Values estimated by a neural network for real and hypothetical materials

[ML-r2SCAN] Cu2LaSi (space group P6_3/mmc, no. 194): estimated band gap = 0.00 eV